Estimates for ideal, clean interfaces

When P63/mmc Pm(0001) on Pm-3m TmAu(111) is calculated with ML-r2SCAN+rVV10, the work of separation is 2.34 J/m².
We ran ML-r2SCAN+rVV10 on Ni3Si (110) [Pm-3m] on CsCuO (100) [Cmcm] (remark: this method failed a lab check: work of separation) and found that its work of separation is 1.67 J/m².